Surrogate-model predictions for real and hypothetical materials

ML-r2SCAN with HSE06 band edges run on Cs2 Ge1 Hg1 S4 (P21/c, No. 14), antimony-for-germanium substitution (Sb_{Ge}) (remark: further charges may be stable) finished: (+/0) defect level below the bottom of the conduction band = 1.28 eV
ML-HSE06 run on Ba2Ca3Zn9O28 (Cmmm), La on Ca's site (remark: further charges may be stable) finished: (+/0) defect level below the bottom of the conduction band = 1.02 eV
ML-HSE06 run on Ba2 O8 Sn3 (C2/m, No. 12), antimony-for-tin substitution (Sb_{Sn}) (remark: further charges may be stable) finished: (+/0) defect level below the bottom of the conduction band = 0.08 eV
ML-r2SCAN with HSE06 band edges run on barium chlorofluoride (BaClF) (P4/nmm, No. 129), chlorine vacancy (V_{Cl}) (remark: further charges may be stable) finished: (+/0) defect level below the bottom of the conduction band = 1.54 eV
ML-r2SCAN with HSE06 band edges run on chalcopyrite BeSnP2, nickel-for-beryllium substitution (Ni_{Be}) (remark: further charges may be stable) finished: (+/0) defect level below the bottom of the conduction band = 1.42 eV
ML-r2SCAN with HSE06 band edges run on Cd4 O1 S3 (Pmn21, No. 31), terbium-for-cadmium substitution (Tb_{Cd}) (remark: further charges may be stable; 4f levels left out) finished: (+/0) defect level below the bottom of the conduction band = 0.01 eV
ML-HSE06 run on HgCd2O3 (R-3m), Sc on Hg's site (remark: further charges may be stable) finished: (+/0) defect level below the bottom of the conduction band = 0.00 eV
ML-r2SCAN with HSE06 band edges run on titanium pyroarsenate (TiAs2O7) (C2/c, No. 15), niobium-for-titanium substitution (Nb_{Ti}) (remark: further charges may be stable) finished: (+/0) defect level below the bottom of the conduction band = 0.75 eV
ML-r2SCAN with HSE06 band edges run on magnesium methanide (Mg2C) (Pnma, No. 62), interstitial carbon (C_{i}) (remark: further charges may be stable) finished: (+/0) defect level below the bottom of the conduction band = 0.61 eV
ML-HSE06 run on Cu2MgSnSe4 (I-4), interstitial H (remark: further charges may be stable) finished: (+/0) defect level below the bottom of the conduction band = 0.03 eV
ML-HSE06 run on MnSeO3 (Pnma), N on O's site (remark: further charges may be stable) finished: (+/0) defect level below the bottom of the conduction band = 3.93 eV
ML-HSE06 run on AgCrSe2 (P63/mmc), Ag on Se's site (remark: further charges may be stable) finished: (+/0) defect level below the bottom of the conduction band = 0.63 eV